Rough figures, taken from calculations and perturbed at random

We ran approximate HSE06 on a complex of a Hf atom occupying a Si site and N at an O site in low quartz (SiO2) and found that its ε(+2/+1) − E_V is 1.01 eV.
We ran approximate HSE06 on a complex of the Si-on-Hf substitution and one W atom in place of a host Hf atom at nearest-neighbour separation in HfZrO4 [Pc] (an ordered alloy) and found that its location of ε(+1/0) above the valence band edge is 3.98 eV.
We ran approximate HSE06 on the first-neighbour pair formed by N on the Ge sublattice and the B_Ge substitutional defect in germanium and found that its ε(0/-1) referenced to the valence band edge is 0.72 eV.
When N on O's site next to Si on Ge's site in rutile GeO2 is calculated with approximate HSE06, the neutral complex dissociation energy is -0.13 eV.